These calculated values have been blurred a little, so none is exact.

The value we adopt for the approximate HSE06 hybrid DFT bulk-to-interface segregation energy ΔE_seg (GaN bulk reference) of boron substituted for aluminum or gallium at the interface between AlN and the GaN(0001) substrate (incorporated dose: 2.85x10^14 at/cm2) is about 0.0 eV.
Estimated dopant segregation energy (interface minus Ge bulk) for substitutional Te on Ge or Si sites at the Si0.5Ge0.5/Ge(001) interface (incorporated dose: 0.78x10^14 at/cm2) (remark: the alloy is an ordered stand-in) (approximate r2SCAN meta-GGA): -0.15 eV.
The entry for magnesium substituted for aluminum or gallium at the interface between AlAs and the GaAs(001) substrate (incorporated dose: 1.56x10^14 at/cm2) records the approximate r2SCAN meta-GGA bulk-to-interface segregation energy ΔE_seg (GaAs bulk reference) as 0.08 eV.
The approximate HSE06 hybrid DFT prediction for the bulk-to-interface segregation energy ΔE_seg (In0.25Ga0.75As bulk reference) of Ge in place of Ga or In at the interface of In0.25Ga0.75As on GaAs(001) (1.56×10¹⁴ per cm²) is about 0.03 eV.
Approximate r2SCAN meta-GGA puts the dopant segregation energy (interface minus Si bulk) for the Ge/Si(001) heterostructure with an interfacial Ge or Si atom replaced by Pb (incorporated dose: 0.84x10^14 at/cm2) at -0.1 eV.
For reference, the approximate HSE06 hybrid DFT bulk-to-interface segregation energy ΔE_seg (GaN bulk reference) for Bi_N at the AlN/GaN(0001) interface (incorporated dose: 2.85x10^14 at/cm2) is -0.04 eV.
For a system consisting of Te in place of Ge or Si at the interface of Ge on Si0.25Ge0.75(001) (1.59×10¹⁴ per cm²) (remark: the alloy is an ordered stand-in), the approximate r2SCAN meta-GGA bulk-to-interface segregation energy ΔE_seg (Si0.25Ge0.75 bulk reference) is about -0.05 eV.
The approximate r2SCAN meta-GGA prediction for the dopant segregation energy (interface minus Si bulk) of Tl in place of Ge or Si at the interface of Si0.5Ge0.5 on Si(110) (0.6×10¹⁴ per cm²) (remark: the alloy is an ordered stand-in) is -0.11 eV.
With approximate HSE06 hybrid DFT, the bulk-to-interface segregation energy ΔE_seg (Si0.5Ge0.5 bulk reference) for Si0.5Ge0.5 on (110) Si with As substitution for either Ge or Si at the interface (incorporated dose: 1.19x10^14 at/cm2) (remark: the alloy is an ordered stand-in) is -0.04 eV.
The approximate r2SCAN meta-GGA value of the bulk-to-interface segregation energy ΔE_seg (In0.5Al0.5As bulk reference) for germanium substituted for aluminum or indium at the interface between In0.5Al0.5As and the InP(001) substrate (incorporated dose: 0.72x10^14 at/cm2) is about 0.0 eV.
Entry for C in place of Si at the interface of GaP on Si(001) (1.69×10¹⁴ per cm²): approximate HSE06 hybrid DFT dopant segregation energy (interface minus Si bulk) = about -0.42 eV.
The dopant segregation energy (interface minus Si bulk) that approximate HSE06 hybrid DFT assigns to GaP on Si(001) with In incorporated on Si sites at the interface (incorporated dose: 1.69x10^14 at/cm2) is about -0.96 eV.
In approximate r2SCAN meta-GGA, the bulk-to-interface segregation energy ΔE_seg (Si0.5Ge0.5 bulk reference) associated with Si0.5Ge0.5 on (001) Si with Al substitution for either Ge or Si at the interface (incorporated dose: 1.69x10^14 at/cm2) (remark: the alloy is an ordered stand-in) is about 0.12 eV.
For interstitial fluorine at the interface of Si0.75Ge0.25 grown on (001)-oriented silicon (incorporated dose: 1.69x10^14 at/cm2) (remark: the alloy is an ordered stand-in), the bulk-to-interface segregation energy ΔE_seg (Si0.75Ge0.25 bulk reference) at the approximate HSE06 hybrid DFT level of theory is 0.05 eV.
The bulk-to-interface segregation energy ΔE_seg (GaN bulk reference) obtained with approximate r2SCAN meta-GGA for Be in place of Al or Ga at the interface of AlN on GaN(0001) (2.85×10¹⁴ per cm²) is about -0.1 eV.
